# Surrogate-model predictions for materials that may not exist

| Formula | Symmetry | Case | Functional | Remark | Result |
|---|---|---|---|---|---|
| Mg2MnSbO6 | P1 | at 300 K | ML-r2SCAN+U | - | isotopically pure lattice thermal conductivity 11.6 W/(m K) |
| zinc telluride/aluminum phosphide heterostructure, strained to GaSb (110) | - | - | ML-HSE06 + spin-orbit coupling | this method failed a lab check | Ev(first layer) - Ev(second layer) 0.31 eV |
| molybdenum(IV) telluride (MoTe2) | R3m | ruthenium substituting for molybdenum (Ru_Mo) | ML-r2SCAN+rVV10 with HSE06 band edges | further charges may be stable | ε(+/0) − Ev 0.29 eV |
| Ag6BaAs4 | I4/mmm | (107) surface plane | ML-r²SCAN | - | vacuum work function 4.27 eV |
| cubic cobalt disilicide (111) deposited on tetragonal barium calcium tungstate (110) | - | - | ML-r2SCAN+rVV10 with HSE06 band edges | this method failed a lab check | φBn 0.65 eV |
| MgHgSe2 | Fdd2 | Se migration by the interstitial mechanism, path: the easiest | ML-HSE06 on a learned potential's paths | - | migration energy ΔEm 0.34 eV |
| NbSnAsAuF16 | P-1 | evaluated at temperature T = 300 K | ML-r2SCAN+rVV10 | - | isotopically pure lattice thermal conductivity 0.86 W/(m K) |
| β-(AlxGa1−x)2O3 (x = 0.125)/β-Al0.75In0.5Ga0.75O3 heterostructure, strained to β-Al0.75Ga1.25O3 (010) | - | - | an ML model of a dielectric-dependent hybrid + spin-orbit coupling | this method failed a lab check | Ec(second layer) - Ec(first layer) -0.38 eV |
| Na2BiInTe4 | R-3m | (10-14) surface | ML-RPBE | - | RPBE-calculated hydrogen adsorption energy ΔE_H* 0.64 eV |
| Ga7Co2N9 | P3m1 | - | ML-r²SCAN | - | plasma frequency ωp 1.31 eV |
| bismuth metasilicate (Bi2SiO5) | Cmc21 | - | ML-r²SCAN | - | average linear thermal expansion coefficient at 300 K 8.7 10⁻⁶/K |
| F-43m AlAs(110) on Ibam Ba2ZnSb2(010) | - | - | ML-r2SCAN+rVV10 with HSE06 band edges | - | Ev(film) - Ev(substrate) -1.10 eV |